Machine-learning estimates, not calculations

formula; theory; remark; work of separation [J/m^2]
film of cubic Y2C3(110) on rhombohedral KYS2(10-14); ML-estimated r2SCAN+rVV10; this method failed a lab check: work of separation; 1.08
film of cubic HoTl(100) on cubic Li(100); ML-estimated r2SCAN+rVV10; -; 1.73
film of cubic TiIr3(110) on hexagonal CoSn(20-21); ML-estimated r2SCAN+rVV10; -; 3.55
Fm-3m NdTe(100) on Pm-3m YMg(111); ML-estimated r2SCAN+rVV10; -; 1.29
film of tetragonal MoO2(100) on tetragonal CoPt(100); ML-estimated r2SCAN+rVV10; -; 1.99
P6/mmm YB2(10-10) on P42/nmc Nb4O5(201); ML-estimated r2SCAN+rVV10; -; 3.07
Cd(0001) on Mo-ended Mo3Si(110) (A15 structure); ML-estimated r2SCAN+rVV10; this method has passed no lab check, and failed one on pairs that react; 2.7
film of cubic NbRh3(111) on hexagonal Sm(0001); ML-estimated r2SCAN+rVV10; -; 3.7
film of cubic Ag(111) on hexagonal MoC(10-11); ML-estimated r2SCAN+rVV10; -; 2.42
P63/mmc CuS(0001) on Fm-3m K2PtCl6(111); ML-estimated r2SCAN+rVV10; this method failed a lab check: work of separation; 0.56
Zr(0001) coating on YB2(10−11) (aluminium diboride type); ML-estimated r2SCAN+rVV10; this method has passed no lab check, and failed one on pairs that react; 3.16
Ga(010) coating on ZnTiO3(0001) (ilmenite type); ML-estimated r2SCAN+rVV10; this method failed a lab check: a work of adhesion's change between two substrates; 0.96